Ba3As4 (space group P-62m) by ML-r2SCAN+rVV10 -> P-wave velocity V_P 3.52 km s⁻¹
HfMg2ScAs2N7 (space group P-42m) by ML-r²SCAN -> P-wave velocity V_P 7.15 km s⁻¹
Ni₄As (space group P4̄2₁c) by ML-r²SCAN -> P-wave velocity V_P 5.48 km s⁻¹
Zn₇Ag₂Sc₃ (space group R3̄m) by ML-r²SCAN -> P-wave velocity V_P 4.83 km s⁻¹